Estimated by a model fitted to DFT

compound & method & remark & W_sep [J/m^2] \\
\hline
NiB (010)/HoTl (100) junction & surrogate r2SCAN+rVV10 & - & 3.2 \\
MgAg (100)/Sn (110) junction & surrogate r2SCAN+rVV10 & - & 1.5 \\
Fm-3m Co2FeGa(100) on Pm-3n Cr3Si(100) & surrogate r2SCAN+rVV10 & - & 4.8 \\
P63/mmc NbSe2(0001) on P63/mmc Ti3SiC2(10-12) & surrogate r2SCAN+rVV10 & - & 1.2 \\
YB₂ (101̄1)/NbTe₄ (100) junction & surrogate r2SCAN+rVV10 & - & 1.4 \\
CoGa (110)/Al (100) junction & surrogate r2SCAN+rVV10 & - & 2.9 \\
PdGa (100)/HfB₂ (112̄0) junction & surrogate r2SCAN+rVV10 & - & 3 \\
YZn (100)/Cr₃C₂ (001) junction & surrogate r2SCAN+rVV10 & - & 3.3 \\
Sc (0001)–Nb-terminated Nb₂AlC (0001) (211 MAX structure) interface & surrogate r2SCAN+rVV10 & this method has passed no lab check, and failed one on pairs that react & 4 \\
TmTl (100)/PtCoO₂ (011̄2) junction & surrogate r2SCAN+rVV10 & - & 4 \\
R-3c Ga2O3(0001) on P42/nmc HfO2(001) & surrogate r2SCAN+rVV10 & - & 1.3 \\
Ni (001)–B-terminated W₂B (001) (CuAl2 structure) interface & surrogate r2SCAN+rVV10 & this method has passed no lab check, and failed one on pairs that react & 4.5 \\
Fm-3m GdSb(100) on Pm-3m HoHg(110) & surrogate r2SCAN+rVV10 & - & 1.8 \\
ZnSnF₆ (011̄2)/HfO₂ (010) (Pbca) junction & surrogate r2SCAN+rVV10 & - & 1.8 \\
Yb₃Si₅ (101̄1)/AgInS₂ (101) junction & surrogate r2SCAN+rVV10 & this method failed a lab check: work of separation & 1.7 \\
I41md TaP(101) on Pnma TiB(101) & surrogate r2SCAN+rVV10 & - & 4.3 \\